| Crystal | Symmetry | Case | Functional | Remark | (0/-) acceptor level below the conduction band [eV] |
|---|---|---|---|---|---|
| tetragonal ZnCu2SiTe4 | I-42m | Cu_Zn center | ML-r2SCAN+rVV10 with HSE06 band edges | further charges may be stable | 1.0 |
| triclinic aluminium sulphide | P-1 | Sn_Al center | ML-hybrid DFT (HSE06) | further charges may be stable | 1.5 |
| Sr2InNbO6 | P21/c | W on Nb's site | ML-hybrid DFT (HSE06) | further charges may be stable | 0.7 |
| monoclinic PtZnLa2O6 | P21/c | Mg_La center | ML-DD-RSH-CAM | further charges may be stable | 3.2 |